* hexagonal HfTi5 (P-62m, #189): ML-DFT (r2SCAN) enthalpy of formation 0.05 eV/atom
* hexagonal Ti2NiPt3(10-10) surface (P6_3/mmc, #194): ML-DFT (r2SCAN) work function Φ 4.53 eV
* rhombohedral Tl3TaSe3S (R3m, #160): ML-DFT (r2SCAN) r2SCAN-BTE orientationally averaged lattice thermal conductivity at 300 K in the isotopically pure limit 0.316 W/mK
* ThTe(110) on a Ba2CaWO6(001) substrate, lattice match 2: ML-r2SCAN+rVV10 with HSE06 band edges (remark: this method failed a lab check) n-type Schottky barrier 0.19 eV
* InAs/In0.375Al0.625As interface grown on In0.375Al0.625As(001): ML-HSE06 + SOC (remark: this method failed a lab check) valence-band offset (first layer minus the second layer) 0.50 eV
* Ta3Al on amorphous Al2O3: ML-DFT (r2SCAN) (remark: a learned potential made the glass; this method failed a lab check) eWF 3.80 eV
* triclinic ordered Al0.25Ga0.75Zn3AsS3 (P-1, #2), at 300 K: ML-r2SCAN+rVV10 lattice contribution to thermal conductivity in the isotopically pure limit 10.8 W/mK
* orthorhombic BaAu2O4 (Cmmm, #65): ML-DFT (r2SCAN) K_0 66 GPa
* monoclinic SeSiTa2S6 (P2_1/m, #11): ML-hybrid DFT (HSE06) predicted bandgap energy 0.49 eV
* orthorhombic Zr2Co3Ni4 (Fmmm, #69): ML-DFT (r2SCAN) G 78 GPa
* AlTaO4 (C2/m), F on O's site: ML-r2SCAN with HSE06 band edges (remark: further charges may be stable) ε(+1/0) − E_v 4.75 eV
* Sn(100) on WSi2(110) (molybdenum disilicide structure): ML-r2SCAN+rVV10 (remark: this method failed a lab check) work of separation 1.83 J/m²
* amorphous ZrO2–Bi2O3–HfO2–TeO2 (67 mol% ZrO2, 13.6 mol% Bi2O3, 11.4 mol% HfO2, 8 mol% TeO2): ML-r2SCAN+rVV10 (remark: a learned potential made the glass) Young's modulus E 99 GPa
* monoclinic CaZnWO5 (C2/c, #15): ML-DFT (r2SCAN) electron band mass 1.23 m_0
* tetragonal MoP2 (I4/mmm, #139): ML-r2SCAN+rVV10 predicted bandgap energy 0.00 eV
* Sm2CoGa3 (Pmm2): ML-DFT (r2SCAN) K_0 78 GPa